Surrogate-model predictions

Formula; Theory; Remark; Result
rutile-type IrO2(100) covered by tetragonal MoSi2(110); ML-predicted r2SCAN+rVV10; -; work of separation per unit area 3.22 J/m2
film of Cu3Au(111) on LaB6(111); ML-predicted r2SCAN+rVV10; this method has passed no lab check, and failed one on pairs that react; interface separation energy 1.72 J/m2
film of Au(111) on CaMoO4(112); ML-predicted r2SCAN+rVV10; this method failed a lab check: a work of adhesion's change between two substrates; interface separation energy 0.45 J/m2
In(101) on Li2SiO3(100) (lithium metasilicate structure); ML-predicted r2SCAN+rVV10; this method failed a lab check: a work of adhesion's change between two substrates; interface separation energy 0.3 J/m2
monoclinic TaSb2(10-1) covered by tetragonal Nb3Si2(110); ML-predicted r2SCAN+rVV10; -; work of separation per unit area 3.2 J/m2
film of CuZn(110) on TiSi-terminated Ti5Si3(0001); ML-predicted r2SCAN+rVV10; this method has passed no lab check, and failed one on pairs that react; interface separation energy 2.84 J/m2
Fm-3m Ir(111) on Fd-3m ZrMo2(111); ML-predicted r2SCAN+rVV10; -; work of separation per unit area 6.24 J/m2
Fm-3m Ni(111) on P63/mmc WS2(0001); ML-predicted r2SCAN+rVV10; this method failed a lab check: work of separation; work of separation per unit area 1.33 J/m2
monoclinic ZrSe3(001) covered by orthorhombic Au2O3(010); ML-predicted r2SCAN+rVV10; -; work of separation per unit area 0.89 J/m2
hexagonal CdS(0001)A covered by trigonal CaZn2P2(0001); ML-predicted r2SCAN+rVV10; -; work of separation per unit area 0.85 J/m2
orthorhombic Ca2Si(001) covered by C49 ZrSi2(010); ML-predicted r2SCAN+rVV10; this method failed a lab check: work of separation; work of separation per unit area 1.7 J/m2
cubic AlSb(110) covered by tetragonal Ta3B2(100); ML-predicted r2SCAN+rVV10; this method failed a lab check: work of separation; work of separation per unit area 2.68 J/m2
P4/nmm PrOCl(001) on Fd-3m ZnAl2O4(100); ML-predicted r2SCAN+rVV10; -; work of separation per unit area 1.5 J/m2
P-31m Ta2N(0001) on P63/mmc Be(0001); ML-predicted r2SCAN+rVV10; -; work of separation per unit area 4.72 J/m2
cubic AlP(110) covered by hexagonal Mg(0001); ML-predicted r2SCAN+rVV10; this method failed a lab check: work of separation; work of separation per unit area 1.09 J/m2
α-Al(111) covered by orthorhombic BaPd(111); ML-predicted r2SCAN+rVV10; -; work of separation per unit area 1.78 J/m2